cubic Na$_{3}$InS$_{3}$ (space group P2$_{1}$3) by ML-r2SCAN+rVV10 -> vibrational free energy (1000 K) -403 meV/atom
orthorhombic TbBSe$_{3}$ (space group Pna2$_{1}$) by ML-DFT-r2SCAN -> vibrational free energy (1000 K) -381 meV/atom
tetragonal Ba$_{4}$La$_{4}$Zr$_{2}$PbSe$_{15}$ (space group I4) by ML-r2SCAN+rVV10 -> vibrational free energy (1000 K) -497 meV/atom
Ca4Zn2Ge7N2O17 (space group P-1) by ML-DFT-r2SCAN -> vibrational free energy (1000 K) -211 meV/atom
orthorhombic Sc$_{2}$Ta$_{2}$MoO$_{9}$ (space group Immm) by ML-DFT-r2SCAN -> vibrational free energy (1000 K) -205 meV/atom
tetragonal YAl$_{2}$Sn (space group P4/mmm) by ML-DFT-r2SCAN -> vibrational free energy (1000 K) -405 meV/atom
rhombohedral SrHf$_{2}$Co$_{2}$Sn$_{2}$O$_{12}$ (space group R3) by ML-r2SCAN+U -> vibrational free energy (1000 K) -202 meV/atom
tetragonal Sc$_{2}$RuPd (space group P4/mmm) by ML-DFT-r2SCAN -> vibrational free energy (1000 K) -376 meV/atom
monoclinic ZnNiP$_{4}$O$_{12}$ (space group C2/c) by ML-r2SCAN+U+rVV10 -> vibrational free energy (1000 K) -139 meV/atom
monoclinic NaLi$_{3}$Pb$_{2}$O$_{6}$ (space group C2/m) by ML-DFT-r2SCAN -> vibrational free energy (1000 K) -262 meV/atom
monoclinic Na$_{2}$MoO$_{4}$ (space group C2/m) by ML-DFT-r2SCAN -> vibrational free energy (1000 K) -265 meV/atom
trigonal KAsP$_{2}$O$_{8}$ (space group P-3) by ML-DFT-r2SCAN -> vibrational free energy (1000 K) -157 meV/atom
orthorhombic La$_{6}$HfTiS$_{6}$O$_{6}$ (space group Pna2$_{1}$) by ML-r2SCAN+U -> vibrational free energy (1000 K) -329 meV/atom
Ge4Pt3Se6S7 (space group Ccce) by ML-r2SCAN+rVV10 -> vibrational free energy (1000 K) -367 meV/atom
orthorhombic YF$_{2}$ (space group Pbcn) by ML-r2SCAN+rVV10 -> vibrational free energy (1000 K) -307 meV/atom
monoclinic NaGdCaWO$_{6}$ (space group P2$_{1}$) by ML-DFT-r2SCAN -> vibrational free energy (1000 K) -243 meV/atom
monoclinic LiBaP$_{3}$O$_{6}$Cl$_{3}$H$_{3}$ (space group C2/m) by ML-DFT-r2SCAN -> vibrational free energy (1000 K) -182 meV/atom
Sr2SmLu3O8 (space group C2) by ML-DFT-r2SCAN -> vibrational free energy (1000 K) -281 meV/atom
monoclinic BaDy$_{14}$Si$_{39}$Pd$_{4}$Rh$_{21}$ (space group Cm) by ML-DFT-r2SCAN -> vibrational free energy (1000 K) -336 meV/atom
tetragonal Zn$_{2}$AsO(PO$_{4}$)$_{2}$ (space group I4cm) by ML-r2SCAN+U -> vibrational free energy (1000 K) -191 meV/atom
tetragonal FeInMoO$_{6}$ (space group P4$_{2}$nm) by ML-r2SCAN+U -> vibrational free energy (1000 K) -210 meV/atom
Ca4NiO5 (space group C2/m) by ML-r2SCAN+U -> vibrational free energy (1000 K) -239 meV/atom
monoclinic SrAgBS$_{3}$ (space group P2$_{1}$/m) by ML-DFT-r2SCAN -> vibrational free energy (1000 K) -372 meV/atom
monoclinic K$_{6}$S$_{2}$IBr (space group Cc) by ML-r2SCAN+rVV10 -> vibrational free energy (1000 K) -502 meV/atom
rhombohedral YSi$_{2}$ (space group R-3m) by ML-DFT-r2SCAN -> vibrational free energy (1000 K) -319 meV/atom
monoclinic AgMg$_{2}$GaSe$_{4}$ (space group Cm) by ML-r2SCAN+rVV10 -> vibrational free energy (1000 K) -435 meV/atom
tetragonal Na$_{6}$O$_{2}$IBr (space group P4/mmm) by ML-r2SCAN+rVV10 -> vibrational free energy (1000 K) -388 meV/atom
cubic CoPtSi (space group F-43m) by ML-DFT-r2SCAN -> vibrational free energy (1000 K) -329 meV/atom
monoclinic NH$_{4}$YAsO$_{4}$F (space group Cc) by ML-r2SCAN+rVV10 -> vibrational free energy (1000 K) -67 meV/atom
monoclinic ZnGa$_{2}$TiO$_{6}$ (space group Cm) by ML-DFT-r2SCAN -> vibrational free energy (1000 K) -200 meV/atom
C5H5N3O (space group P21/c) by ML-DFT-r2SCAN -> vibrational free energy (1000 K) 41 meV/atom
cubic SrSc$_{2}$S$_{4}$ (space group Fd-3m) by ML-DFT-r2SCAN -> vibrational free energy (1000 K) -347 meV/atom